{"formula": "Bi", "sg": "R-3m", "case": "dilute Sb dopant", "xc": "ML-r2SCAN+rVV10", "enthalpy of solution from the pure element [eV]": 0.09}
{"formula": "Ca6CdSn(BS3)6", "sg": "P1", "xc": "ML-r2SCAN", "rigidity modulus [GPa]": 20.4}
{"formula": "TiS2/ML GaSe contact", "xc": "ML-r2SCAN+rVV10 with HSE06 band edges", "remark": "this method failed a lab check", "n-type Schottky barrier [eV]": 2.39}
{"formula": "trigonal CaMg2As2(0001) on top of cubic Cu3TaSe4(110)", "xc": "ML-r2SCAN+rVV10", "remark": "this method failed a lab check", "work of separation [J/m2]": 0.89}
{"formula": "(100) V4Pt surface", "sg": "I4/m", "xc": "ML-r2SCAN+rVV10", "electron work function [eV]": 4.06}
{"formula": "UTi4N4O18", "sg": "P63mc", "xc": "ML-r2SCAN+U", "rigidity modulus [GPa]": 34.4}
{"formula": "(111) Ru3ZnS4 surface", "sg": "P4/mmm", "xc": "ML-r2SCAN", "electron work function [eV]": 4.85}
{"formula": "amorphous Ge27Si17Sb4Te19S33", "xc": "ML-r2SCAN+D3", "remark": "a learned potential made the glass", "formation energy per atom [eV atom⁻¹]": -0.21}
{"formula": "Ca2CrHfO6", "sg": "P21/c", "xc": "ML-r2SCAN+U", "rigidity modulus [GPa]": 101}
{"formula": "hexagonal KSnAs(10-10) on top of cubic MgAu(110), coincidence cell 2", "xc": "ML-r2SCAN+rVV10", "remark": "this method failed a lab check", "work of separation [J/m2]": 0.89}
{"formula": "amorphous (ZnO)0.536(In2O3)0.19(SnO2)0.274", "xc": "ML-r2SCAN", "remark": "a learned potential made the glass", "static dielectric constant ε0": 15.0}
{"formula": "Tb2Mg3O6", "sg": "R3m", "xc": "ML-HSE06", "remark": "4f levels left out", "predicted electronic band gap [eV]": 4.75}